ML estimates for real and hypothetical materials:

Calculations on amorphous La49Al21Zn18P12 oxide with ML-r²SCAN with HSE06's shift (remark: a learned potential made the glass; this method failed a lab check) yield an estimated Tauc optical gap of 5.27 eV.